| Compound | Space group | System | Functional | Remark | Result |
|---|---|---|---|---|---|
| RuGa2Al | P42/mnm | (110) surface | ML-r²SCAN | - | surface energy 1.5 J/m² |
| strontium tin oxide Sr₃Sn₂O₇ | I4/mmm, #139 | O vacancy hopping, ion charge: -2, path: the easiest | ML-r2SCAN on a learned potential's paths | - | migration barrier 0.6 eV |
| InSbBr6 | C2 | - | ML-r2SCAN+rVV10 | - | hole mass 1.8 m_e |
| LiYF₄(101) covered by Al(111) | - | - | ML-r2SCAN+rVV10 with HSE06 band edges | - | electron barrier 3.2 eV |
| LiHgZn₂AlS₅ | P1, #1 | (100)-oriented surface | ML-r2SCAN+rVV10 | - | ionization energy 6.4 eV |
| R-3m Sb(01-15) on P-4m2 AlInP2(100) [zincblende (110)] | - | - | ML-r2SCAN+rVV10 | this method failed a lab check | work of separation 0.6 J/m² |
| SrAg2Ta2O7 | Immm | - | ML-r²SCAN | - | hole mass 2.5 m_e |
| GaSb₂S₄Cl | Pbcn, #60 | - | ML-HSE06 | - | electronic permittivity 7.1 |
| Tm-Ni-Au compound TmNi₄Au | F4̄3m, #216 | - | ML-r²SCAN | - | plasma frequency 3.3 eV |
| BaIn2O4 | Pnma | - | ML-r²SCAN | - | mean linear thermal expansion at 300 K 10 ppm/K |
| N-B-P glass (24 at.% B and 4 at.% P, balance N) | - | - | ML-r²SCAN | a learned potential made the glass | density 2.8 g/cm³ |
| cubic ZnS(110) covered by KTbS₂(0001), coincidence cell 3 | - | - | ML-r2SCAN+rVV10 | this method failed a lab check | work of separation 0.2 J/m² |
| BaSi6 on Si(001), with segregated B | - | - | ML-r²SCAN | - | interface energy 0.4 J/m² |
| sodium silver oxide Na₃AgO₂ | Ibam, #72 | Sc substitutional on Na, in the growth limit that most favours this defect | ML-r2SCAN with HSE06 band edges | further charges may be stable | formation energy with Fermi level in mid gap 4.4 eV |
| GeW₂Se₄S | P3m1, #156 | neutral W vacancy, W-rich regime | ML-r²SCAN | - | formation energy 4.9 eV |
| MgTe₂O₅ | Pbcn, #60 | Li substitutional on Mg | ML-r2SCAN with HSE06 band edges | further charges may be stable | transition level above valence band (0/-1) 0.2 eV |
| amorphous HfO₂ with a Cd₃Hf metal gate, with 2 interfacial O atoms per nm² | - | - | ML-r²SCAN | a learned potential made the glass; this method failed a lab check | effective work function 3.8 eV |
| β-In₀.₅Al₀.₅GaO₃/β-AlGaO₃ heterojunction, (010) orientation, at the in-plane lattice constant of β-Al₁.₂₅Ga₀.₇₅O₃ | - | - | an ML model of a dielectric-dependent hybrid + spin-orbit coupling | this method failed a lab check | hole barrier from the first layer into the second 0.3 eV |
| Fe-Ir-Zn compound Fe₂Ir₉Zn | P4/mmm, #123 | - | ML-r²SCAN | - | shear modulus 150 GPa |
| Ag₂HgGeF₈ | P2/m, #10 | - | ML-r²SCAN | - | hole mass 9 m_e |
| AsON | P21/c | - | ML-r²SCAN | - | hole mass 2.0 m_e |
| Ca₀.₅Sr₀.₅HfO₃/KSb₀.₅Ta₀.₅O₃ heterojunction, (001) orientation, at the in-plane lattice constant of CaZr₀.₇₅Ti₀.₂₅O₃ | - | - | an ML model of a dielectric-dependent hybrid + spin-orbit coupling | this method failed a lab check | electron barrier from the first layer into the second -1.5 eV |
| LaOBr(001)/CaMg₂N₂(0001) | - | - | ML-r2SCAN+rVV10 with HSE06 band edges | - | valence offset (film less substrate) -4.1 eV |
| CdSb₂I₂ | R3̄m, #166 | - | ML-r²SCAN | - | static dielectric constant 13 |